However they are worded, all statements below give machine-learned estimates of the named method's results, not calculations or measurements. Some random noise has been added.

Using ML-predicted r2SCAN+rVV10, we find that the relaxed film-substrate work of separation for K (110) in contact with TiSi (001) across an interface containing C impurities at 7.8e14 cm⁻² (remark: this method has passed no lab check, and failed one on pairs that react) is about 1.3 J/m².
According to ML-predicted r2SCAN, the work of separation (relaxed separated slabs minus the joined interface, per unit area, with the impurity on its preferred side) for Sn (100) in contact with PtSi (111) across an interface containing 2.3 atoms/nm² of H (remark: not checked against measurements) equals about 1.1 J/m².
Note that the ML-predicted r2SCAN+rVV10 impurity-modified work of separation for the Rh (111)/MgF₂ (101) interface with 4.9e14 atoms/cm² of Cl (remark: this method failed a lab check: a work of adhesion's change between two substrates) is 0.4 J/m².
Q: What is the ML-predicted r2SCAN+rVV10 work of separation (relaxed separated slabs minus the joined interface, per unit area, with the impurity on its preferred side) for Ni (111) bonded to tetragonal zirconia-type ZrO₂ (001) with 14.2 atoms of O per square nanometre in between (remark: this method failed a lab check: a work of adhesion's change between two substrates)? A: about 0.6 J/m².
ML-predicted r2SCAN+rVV10 | YF₃ (111) covered first with 7.6 atoms/nm² of O and then with In (101) (remark: this method failed a lab check: a work of adhesion's change between two substrates) | work of separation after relaxation | about 1.13 J/m²
Within the ML-predicted r2SCAN approximation, the work of separation (relaxed separated slabs minus the joined interface, per unit area, with the impurity on its preferred side) for an interface holding H at 0.53 monolayer coverage between Ni (001) and tetragonal zirconia-type ZrO₂ (101) (remark: not checked against measurements) takes the value 0.80 J/m².
The ML-predicted r2SCAN+rVV10 functional places the interfacial work of separation (both surfaces relaxed, impurity retained by the one that binds it more strongly) for the Pd (001)/CdF₂ (111) stack with N at a coverage of 1/2 ML between the layers (remark: this method failed a lab check: a work of adhesion's change between two substrates) at about 0.7 J/m².
The table lists the ML-predicted r2SCAN+rVV10 interfacial work of separation for Pd (001) on SnO₂ (101) with a sheet density of 5.5e14 C atoms per cm² where the two meet (remark: this method failed a lab check: a work of adhesion's change between two substrates) as 1.1 J/m².
At the ML-predicted r2SCAN level, the relaxed work of adhesion for W (110) in contact with MgO (110) across an interface containing Cl at 2.7 atoms per nm² (remark: not checked against measurements) is 0.4 J/m².
In the case of an overlayer of Cr (110) on Na₂O (111) with O at 7.7 atoms per nm² at the buried interface (remark: not checked against measurements), the impurity-modified work of separation from ML-predicted r2SCAN is about 0.4 J/m².
System: an interface holding F at 1/2 monolayer coverage between Al (001) and β-gallia-type Ga₂O₃ (010) (remark: this method failed a lab check: a work of adhesion's change between two substrates); functional: ML-predicted r2SCAN+rVV10; interfacial work of separation (both surfaces relaxed, impurity retained by the one that binds it more strongly): about 2.5 J/m².
For a system consisting of the Sb (0001)/LaGaO₃ (120) boundary decorated with Cl at a coverage of 1.80 ML (remark: not checked against measurements), the ML-predicted r2SCAN relaxed work of separation (impurity left on the energetically preferred surface) is 0.4 J/m².
For the relaxed work of separation (impurity left on the energetically preferred surface) for Ag (111) on Ni₂Si (210) with 1.25 ML of O trapped beneath the film (remark: this method has passed no lab check, and failed one on pairs that react), the ML-predicted r2SCAN+rVV10 value is 1.30 J/m².
Note that the ML-predicted r2SCAN+rVV10 separation energy per unit area (after relaxation, impurity kept on the side that minimizes the energy) for the NiAl (110)/VSi₂ (112̄1) interface with Ti impurities at 9.5e14 cm⁻² (remark: this method has passed no lab check, and failed one on pairs that react) is 3.4 J/m².
With the ML-predicted r2SCAN functional, the work of separation (relaxed separated slabs minus the joined interface, per unit area, with the impurity on its preferred side) for the Au (111)/ReO₃ (110) boundary decorated with 1.0e15 atoms/cm² of Mn (remark: not checked against measurements) works out to about 2.0 J/m².
We report the ML-predicted r2SCAN+rVV10 relaxed work of separation (cost per unit area of detaching the film, with the impurity on the more favourable face) for Cu (001) on ZnO (101̄0) with an amount of Cl equivalent to 0.44 ML between them (remark: this method failed a lab check: a work of adhesion's change between two substrates) as 0.5 J/m².
Our ML-predicted r2SCAN estimate of the relaxed work of separation for Bi (0001) on CoSi₂ (110) with 0.57 ML of H trapped beneath the film (remark: not checked against measurements) is 0.5 J/m².
